Neural-network predictions for possibly hypothetical materials.

| formula | space group | theory | electron-phonon resistivity at 300 K [μΩ cm] |
|---|---|---|---|
| Sr2Pd3Zn | R-3m | ML-r²SCAN | 14.9 |
| Ag3Pt7Si2 | R-3m | ML-r²SCAN | 13.2 |
| Nb3Te4 | P3m1 | ML-r²SCAN | 266 |
| HfGa7Pt7W | P2_1/c | ML-PBEsol+SOC | 39.7 |
| MnCo2B2 | Cmmm | ML-PBEsol | 18.1 |
| Au2Ti6N5 | R-3m | ML-PBEsol | 41.1 |
| CaMgNi2H6 | Fm-3m | ML-r²SCAN | 5.0 |
| Dy17Al6Ge6 | P-4 | ML-r²SCAN | 242 |
| Y5C2Te3 | P6_3/mmc | ML-r²SCAN | 75 |
| CaGa2Si2 | P2 | ML-r²SCAN | 55 |
| AlNi2Sn | Fm-3m | ML-r²SCAN | 11.8 |
| Na6GaGe2 | R-3m | ML-PBEsol+SOC | 56 |
| Ni3P | Cmcm | ML-r²SCAN | 11.0 |
| Al2Pt | Pnma | ML-r²SCAN | 12.8 |
| Re3Be4B4 | I4/mmm | ML-r²SCAN | 21.1 |
| W2C | Pbcn | ML-r²SCAN | 36.3 |
| Ti9B2H4N | P2_1/c | ML-PBEsol | 82 |
| YZr6Ti2NbGa2B12 | P1 | ML-r²SCAN | 27.4 |
| Sn4Zn2O | C2/m | ML-r²SCAN | 38.8 |
| TbNiGa4Ge2 | R-3m | ML-r²SCAN | 21.0 |
| BaPt | P6_3/mmc | ML-PBEsol+SOC | 34.7 |
| AlTi4C3 | P6_3/mmc | ML-r²SCAN | 23.8 |
| BaCaFe2Si2 | Cmme | ML-PBEsol+SOC | 85 |
| LaPt2 | Fd-3m | ML-PBEsol+SOC | 34.7 |
| Lu2ReRh3 | P6_3/mmc | ML-r²SCAN | 33.8 |
| SrFeBi3 | I4mm | ML-r²SCAN | 63 |
| MgIn3 | Pm-3m | ML-r²SCAN | 8.4 |
| TiBe12Al4Pt5 | Pmmn | ML-r²SCAN | 21.5 |
| LiCo3Ga4 | Im-3m | ML-PBEsol | 10.6 |
| RhNi3Bi8 | P2/m | ML-r²SCAN | 21.2 |
| Be2Fe4SiNi9Pd | Pmmm | ML-PBEsol | 8.9 |
| Cu2Si3 | P-3m1 | ML-r²SCAN | 13.7 |